{"formula": "ordered Sr0.5Ca0.5O", "sg": "R-3m", "xc": "ML-r²SCAN", "effective mass of holes [m_0]": 1.58}
{"formula": "Al4Sr5Te2Se8", "sg": "P1", "xc": "ML-r²SCAN+rVV10", "effective mass of holes [m_0]": 1.87}
{"formula": "Bi4In2Se9", "sg": "P-3c1", "xc": "ML-r²SCAN+rVV10", "effective mass of holes [m_0]": 0.50}
{"formula": "Ba2AgTi3F12", "sg": "R3m", "xc": "ML-r²SCAN+U", "effective mass of holes [m_0]": 11.5}
{"formula": "Cd2Ge3Te4Se3S", "sg": "P-1", "xc": "ML-HSE06 with spin-orbit coupling where it matters, averaged at 300 K", "direction-averaged hole mass from HSE06 [m_0]": 0.75}
{"formula": "Li3InB2O6", "sg": "P21/c", "xc": "ML-r²SCAN", "effective mass of holes [m_0]": 4.8}
{"formula": "Ba8Sr3CaW4O24", "sg": "P-1", "xc": "ML-r²SCAN", "effective mass of holes [m_0]": 6.7}
{"formula": "RbEuAsO4", "sg": "P21/m", "xc": "ML-r²SCAN", "effective mass of holes [m_0]": 40}
{"formula": "TaBiBa2O6", "sg": "Fm-3m", "xc": "ML-r²SCAN", "effective mass of holes [m_0]": 0.39}
{"formula": "TaNb2O7F", "sg": "Pmmn", "xc": "ML-r²SCAN+U", "effective mass of holes [m_0]": 2.74}
{"formula": "RuFr2Br4F2", "sg": "C2/m", "xc": "ML-r²SCAN+rVV10", "effective mass of holes [m_0]": 4.6}
{"formula": "monoclinic ScSr2SbO6", "xc": "ML-r²SCAN", "effective mass of holes [m_0]": 3.05}
{"formula": "C8H17B10NO", "sg": "P21", "xc": "ML-r²SCAN+rVV10", "effective mass of holes [m_0]": 14.4}
{"formula": "Si14H12N2O5", "sg": "P-1", "xc": "ML-r²SCAN+rVV10", "effective mass of holes [m_0]": 2.41}
{"formula": "ordered Cs1.5Na0.5BaF4", "sg": "P-3m1", "xc": "ML-r²SCAN", "effective mass of holes [m_0]": 9.1}
{"formula": "CaFe5Bi2WO15", "sg": "P63/mmc", "xc": "ML-r²SCAN+U", "effective mass of holes [m_0]": 2.77}